Machine-learning estimates, not calculations

Indium on the carbon site next to fluorine on the silicon site in 4H-silicon carbide was studied in surrogate HSE06, where its E_b (isolated defects minus complex) for (F_{Si}–In_{C})′′ from F_{Si}′ + In_{C}′ equals 2.73 eV.
Within surrogate HSE06, the lithium interstitial next to titanium on the hafnium site in HfO₂ (hafnium oxide) (space group Pca2₁) is found to have an E_b (isolated defects minus complex) for neutral defects of 2.53 eV.
The fluorine interstitial next to the copper interstitial in Si (silicon) was studied in ML-estimated HSE06, where its E_b (isolated defects minus complex) for (Cuᵢ–Fᵢ)•• from Cuᵢ• + Fᵢ• equals -0.2 eV.
Within ML-r2SCAN, Si migration by the vacancy mechanism in ZnS (space group F-43m) (zinc-blende, on Zn's site, paired with a vacancy of Zn, charge 0) is found to have a migration barrier of 2.11 eV.
Within surrogate HSE06, germanium on the aluminum site next to beryllium on the aluminum site in alpha-alumina (space group R-3c) is found to have an E_b (isolated defects minus complex) for (Be_{Al}–Ge_{Al})• from Be_{Al}× + Ge_{Al}• of 0.24 eV.
Se on O's site next to Se on O's site in beta-Ga2O3 (space group C2/m) was studied in estimated HSE06, where its E_b (isolated defects minus complex) for neutral defects equals 0.13 eV.
The lithium interstitial next to zinc on the aluminum site in AlN (aluminum nitride) was studied in ML-predicted HSE06, where its E_b (isolated defects minus complex) for (Zn_{Al}–Liᵢ)• from Zn_{Al}× + Liᵢ• equals 0.3 eV.
A vacancy of Zr next to interstitial Cr in HfZrO4 (space group Pc) (an ordered alloy) was studied in ML-predicted HSE06, where its E_b (isolated defects minus complex) for (Va_{Zr}–Crᵢ)′′′ from Va_{Zr}′′′′ + Crᵢ• equals 2.59 eV.
The manganese interstitial next to the fluorine interstitial in C (carbon) (space group Fd-3m) was studied in ML-predicted HSE06 (remark: shallow levels aren't counted), where its (+/0) donor level above the valence band equals 2.9 eV.
Within ML-predicted HSE06, zirconium on the silicon site next to sodium on the silicon site in beta-silicon nitride (space group P6₃/m) is found to have an E_b (isolated defects minus complex) for (Na_{Si}–Zr_{Si})′′ from Na_{Si}′′ + Zr_{Si}× of 0.42 eV.
Within surrogate HSE06, gallium on the titanium site next to arsenic on the titanium site in rutile titanium dioxide (space group P4₂/mnm) is found to have an E_b (isolated defects minus complex) for neutral defects of 2.71 eV.
Ge on Mo's site next to Ta on Mo's site in 2H-MoS2 (space group P63/mmc) was studied in ML-HSE06, where its E_b (isolated defects minus complex) for neutral defects equals -0.03 eV.
Within estimated HSE06, the fluorine interstitial next to indium on the gallium site in GaAs (gallium arsenide) is found to have an E_b (isolated defects minus complex) for (In_{Ga}–Fᵢ)′ from In_{Ga}× + Fᵢ′ of 0.04 eV.
The copper interstitial next to beryllium on the gallium site in GaN (gallium nitride) was studied in surrogate HSE06, where its E_b (isolated defects minus complex) for (Be_{Ga}–Cuᵢ)• from Be_{Ga}′ + Cuᵢ•• equals 2.07 eV.
Within surrogate HSE06, Mg on Cu's site next to interstitial Ni in Cu2O (space group Pn-3m) (remark: shallow levels aren't counted) is found to have a (0/−) acceptor level above the valence band of 1.84 eV.